Estimated by a model fitted to DFT

- Pm-3m LaPd3(111) on Pnna BiTaO4(100): ML-r2SCAN+rVV10 (remark: this method failed a lab check: work of separation) work of separation 1.6 J m⁻²
- P6_3/mmc Cr2AlC(0001) covered by Im-3m Na(111): ML-r2SCAN+rVV10 work of separation 1.3 J m⁻²
- SnO(001) with a V(110) overlayer: ML-r2SCAN+rVV10 (remark: this method failed a lab check: a work of adhesion's change between two substrates) work of separation 1.6 J m⁻²
- Mo(110) on NiSi(210) (MnP structure): ML-r2SCAN+rVV10 (remark: this method has passed no lab check, and failed one on pairs that react) work of separation 4 J m⁻²
- I4/mmm CaO2(001) covered by P2_1/c TaON(100): ML-r2SCAN+rVV10 work of separation 1 J m⁻²
- Pnna SnWO4(010) covered by P2_1/c MoO2(100): ML-r2SCAN+rVV10 (remark: this method failed a lab check: work of separation) work of separation 0.8 J m⁻²
- P2_1/c SrNb2O6(011) covered by Pnnm Bi2O2S(110): ML-r2SCAN+rVV10 work of separation 0.8 J m⁻²
- R-3c RhF3(0001) covered by P6/mmm YCu5(11-21): ML-r2SCAN+rVV10 (remark: this method failed a lab check: work of separation) work of separation 4.1 J m⁻²
- P-6m2 WN(10-10) on P-3m1 Ba3MgNb2O9(01-11): ML-r2SCAN+rVV10 (remark: this method failed a lab check: work of separation) work of separation 1.6 J m⁻²
- diamond-structured C(110) with a Sr(001) overlayer: ML-r2SCAN+rVV10 (remark: this method failed its lab check) work of separation 2.2 J m⁻²
- Fm-3m PtSn2(111) on R-3m RbLaSe2(0001): ML-r2SCAN+rVV10 (remark: this method failed a lab check: work of separation) work of separation 0.3 J m⁻²
- Immm Ti3B4(001) covered by Fm-3m Ir(110): ML-r2SCAN+rVV10 work of separation 5.6 J m⁻²
- R-3m MoB2(01-12) covered by Fm-3m Ag(111): ML-r2SCAN+rVV10 work of separation 2.4 J m⁻²
- R-3m YOF(0001) covered by Pm-3m TmAu(111): ML-r2SCAN+rVV10 (remark: this method failed a lab check: work of separation) work of separation 0.9 J m⁻²
- F-43m TiNiSn(100) covered by I4_1/amd ThCl4(001): ML-r2SCAN+rVV10 work of separation 0.8 J m⁻²
- Cmcm CaAg(010) on Pnma BaCu2S2(001): ML-r2SCAN+rVV10 (remark: this method failed a lab check: work of separation) work of separation 1.9 J m⁻²
- P4/mbm YB4(100) on Fm-3m Cu(111): ML-r2SCAN+rVV10 work of separation 2.5 J m⁻²
- I4/mcm Nb5Ge3(211) covered by I4/m Nb5Te4(110): ML-r2SCAN+rVV10 work of separation 1.6 J m⁻²
- Pm-3m LuMg(111) covered by Fm-3m InTe(111): ML-r2SCAN+rVV10 work of separation 2.7 J m⁻²
- Pnma PdGe(011) covered by I4/mmm ZrH2(101): ML-r2SCAN+rVV10 work of separation 2.2 J m⁻²
- HfSi2(111) with a Pd(001) overlayer: ML-r2SCAN+rVV10 (remark: this method has passed no lab check, and failed one on pairs that react) work of separation 4.4 J m⁻²
- Pnma BaCu2S2(101) covered by Pm-3m NiAl(110): ML-r2SCAN+rVV10 (remark: this method failed a lab check: work of separation) work of separation 1.3 J m⁻²
- Pm-3n Nb3Pt(110) on Fd-3m C(111): ML-r2SCAN+rVV10 (remark: this method failed a lab check: work of separation) work of separation 6 J m⁻²
- I4_1md TaP(103) covered by Pm-3m RuAl(110): ML-r2SCAN+rVV10 work of separation 3.7 J m⁻²